Rough figures, taken from calculations and perturbed at random

- cubic BN (space group F-43m, No. 216), diffusion of interstitial cobalt, zinc-blende, 1+ charge state, unpaired electrons: 2: approximate r2SCAN meta-GGA migration barrier for 3D diffusion 1.12 eV